compound	symmetry	method	electron Frohlich coupling
Rb2SrSbOsO7	P4/mmm, no. 123	ML-DFT (r2SCAN)	2.69
Er2Si2O7	P1, no. 1	ML-DFT (r2SCAN)	2.34